Rough figures, taken from calculations and perturbed at random

approximate HSE predicts that the Sc_Hf–Si_Hf center in polar orthorhombic HfO2 in Pca2_1, #29 has a pairing energy ((Sc_Hf–Si_Hf)^{-} formed from Sc_Hf^{-} + Si_Hf^{0}, positive means attraction) of -0.14 eV.

approximate HSE predicts that N on O's site next to a vacancy of O in monoclinic ZrO2 in P21/c (remark: the host may rearrange around N_O–v_O(+7); N_O–v_O(+7) may not be converged) has a pairing energy ((N_O–v_O)^{7+} formed from N_O^{5+} + v_O^{2+}, positive means attraction) of -0.8 eV.

approximate r²SCAN gives interstitial As (As_i) diffusion in ordered ferroelectric Hf0.5Zr0.5O2 (q = -1) a migration barrier along [0 0 1] of 0.99 eV.

approximate HSE predicts that Ga on Al's site next to Y on Al's site in alpha-Al2O3 in R-3c has a pairing energy ((Ga_Al–Y_Al)^{+} formed from Ga_Al^{0} + Y_Al^{+}, positive means attraction) of -0.21 eV.